CuInSeS in Cc was studied in ML-r2SCAN+rVV10, where its c_V(298 K) equals 0.32 J/(g K).

La21ZrGaNiAs3S3 in P2/m was studied in ML-DFT-r2SCAN, where its C11 equals 65 GPa.

LiHMoO4 in P21/c was studied in ML-DFT-HSE06, where its double refraction equals 0.04.

Within ML-r2SCAN+U, SrTa6Mn3Zn2O18 in P-6m2 (absolute temperature 300 K) is found to have a median τ of heat-carrying phonons of 7 ps.